# Properties predicted by machine learning for possibly hypothetical materials (not simulated directly)

AlSb$_{0.4375}$As$_{0.5625}$/Mg$_{0.8125}$Hg$_{0.1875}$S grown on MgS(001); ML-HSE06 + spin-orbit coupling (remark: this method failed a lab check); conduction band discontinuity ΔE$_c$ (positive if higher in Hg$_{0.1875}$Mg$_{0.8125}$S) -0.2 eV